Surrogate-model predictions

P2$_1$/m Zn$_3$Mo$_2$O$_9$(001) with a P6$_3$/mmc tungsten disulfide (0001) overlayer / ML-r2SCAN+rVV10 / shortest interatomic distance across the interface 2.82 Å
Fm-3m LaTe(100) on Pa-3 MgSe2(100) / ML-r2SCAN+rVV10 / shortest interatomic distance across the interface 2.86 Å